Surrogate-model predictions

formula; symmetry; case; functional; remark; result
2H-MoS2; -; Ti–Mn defect pair (Ti_Mo–Mn_Mo); ML-estimated HSE; -; E_bind for neutral pair from neutral constituents (positive if bound) 0.7 eV
monoclinic ZrO2; #14; zirconium divacancy (V_Zr–V_Zr); ML-HSE; -; E_bind for (V_Zr–V_Zr)^{-2} formed from V_Zr^{-1} + V_Zr^{-1} (positive if bound) 1.49 eV
tungstenite (WS2); #194; Sr–Ag defect pair (Sr_W–Ag_W); ML-estimated HSE; -; E_bind for (Ag_W–Sr_W)^{0} formed from Ag_W^{0} + Sr_W^{0} (positive if bound) 1.32 eV
monoclinic HfO2; #14; vacancy–Ba defect pair (V_Hf–Ba_Hf); estimated HSE; shallow levels aren't counted; (0/−2) level's depth below the conduction band minimum 3.9 eV
α-BeO; -; H–Sr defect pair (H_i–Sr_Be); surrogate HSE; -; E_bind for neutral pair from neutral constituents (positive if bound) 0.35 eV
rutile GeO2; #136; Ga hopping between interstitial positions, q=+3; surrogate r²SCAN; -; migration barrier 0.32 eV
zinc-blende GaSb; #216; diffusion of the Nb_Ga-V_Ga complex, q=-2; surrogate r²SCAN; -; migration barrier 1.81 eV
Ge-I; -; O–Al defect pair (O_Ge–Al_Ge); estimated HSE; -; E_bind for (Al_Ge–O_Ge)^{+1} formed from Al_Ge^{-1} + O_Ge^{+2} (positive if bound) 1.57 eV
monoclinic Ga2O3; -; Ti–Cu defect pair (Ti_Ga–Cu_Ga); ML-predicted HSE; -; E_bind for Fermi energy at the conduction band edge (positive if bound) 0.47 eV
3C-SiC; #216; Cr hopping between interstitial positions, q=0; ML-r²SCAN; -; migration barrier 3.2 eV
β-Si3N4; -; C–C defect pair (C_Si–C_N); ML-HSE; -; E_bind for (C_N–C_Si)^{-1} formed from C_N^{-1} + C_Si^{0} (positive if bound) 1.34 eV
diamond cubic Si; #227; Ni–Cr defect pair (Ni_i–Cr_i); ML-predicted HSE; -; E_bind for (Cr_i–Ni_i)^{0} formed from Cr_i^{0} + Ni_i^{0} (positive if bound) 0.3 eV
SnO2; P42/mnm; In migration by the interstitial mechanism, rutile, charge +1; surrogate r²SCAN; -; migration barrier 0.64 eV
wurtzite GaN; #186; Mn–Fe defect pair (Mn_Ga–Fe_Ga); ML-estimated HSE; -; E_bind for neutral pair from neutral constituents (positive if bound) 0.22 eV
zincite (ZnO); -; Ga–As defect pair (Ga_Zn–As_O); surrogate HSE; shallow levels aren't counted; (+2/+1) level relative to the valence band maximum 0.27 eV
zinc-blende GaAs; -; Cr–C defect pair (Cr_i–C_As); estimated HSE; -; E_bind for (C_As–Cr_i)^{+1} formed from C_As^{-1} + Cr_i^{+2} (positive if bound) 0.83 eV
alpha-SnO; -; Cr–Y defect pair (Cr_i–Y_Sn); estimated HSE; -; E_bind for Fermi energy at the valence band edge (positive if bound) -0.51 eV
orthorhombic Si2N2O; #36; diffusion of the As_N-V_N complex, q=-1; ML-estimated r²SCAN; -; migration barrier 4.48 eV
α-quartz SiO2; #154; H hopping between interstitial positions, q=-1; ML-predicted r²SCAN; -; migration barrier 0.74 eV
diamond-cubic C; #227; diffusion of the O_C-V_C complex, q=0; ML-estimated r²SCAN; -; migration barrier 6.34 eV
wurtzite AlN; -; Mg–As defect pair (Mg_Al–As_Al); surrogate HSE; shallow levels aren't counted; (+1/−1) level relative to the valence band maximum 3.64 eV
monoclinic InGaZnO4; #10; Ta–Sn defect pair (Ta_Zn–Sn_Ga), ordered alloy phase; ML-estimated HSE; -; E_bind for (Sn_Ga–Ta_Zn)^{+4} formed from Sn_Ga^{+1} + Ta_Zn^{+3} (positive if bound) -0.86 eV
zinc-blende ZnSe; #216; vacancy–In defect pair (V_Zn–In_Zn); surrogate HSE; -; E_bind for neutral pair from neutral constituents (positive if bound) 2.39 eV
corundum Al2O3; #167; Ge hopping between interstitial positions, q=+2; ML-estimated HSE; -; migration barrier 2.46 eV
rock-salt MgO; #225; Na hopping between interstitial positions, q=+1; ML-estimated r²SCAN; -; migration barrier 1.18 eV
bixbyite In2O3; Ia-3; Ga on In's site next to Na on In's site; surrogate HSE; shallow levels aren't counted; (0/−1) level relative to the valence band maximum 0.88 eV
cubic Sc2O3; -; Ge–As defect pair (Ge_Sc–As_Sc); ML-predicted HSE; -; E_bind for (As_Sc–Ge_Sc)^{+1} formed from As_Sc^{0} + Ge_Sc^{+1} (positive if bound) 0.47 eV
cubic BAs; -; Sc–Al defect pair (Sc_B–Al_B); surrogate HSE; -; E_bind for (Al_B–Sc_B)^{0} formed from Al_B^{0} + Sc_B^{0} (positive if bound) -0.08 eV
zinc-blende InP; -; As–Al defect pair (As_In–Al_In); ML-HSE; -; E_bind for Fermi energy at the conduction band edge (positive if bound) 0.07 eV
rhombohedral YOF; #166; Mn hopping between interstitial positions, q=+1; estimated r²SCAN; -; migration barrier 1.33 eV
monoclinic ordered Hf0.5Zr0.5O2; #7; P–Ga defect pair (P_O–Ga_Hf), ordered alloy phase; ML-estimated HSE; shallow levels aren't counted; (+6/+4) level's depth below the conduction band minimum 4.25 eV
cubic Y2O3; #206; Sc–Ba defect pair (Sc_Y–Ba_Y); ML-HSE; shallow levels aren't counted; (0/−1) level relative to the valence band maximum 1.02 eV